ML estimates for materials that may not exist (not first-principles results):

SnTe$_{2}$(110) slab [#61]; ML-RPBE; RPBE E$_{ad}$(CO): 0.02 eV
Cu$_{3}$NiMg$_{4}$(102) slab [#123]; an ML model of the study of adsorption in HSE06 (starting from r2SCAN's structures); HSE06 adsorption energy of H: -0.62 eV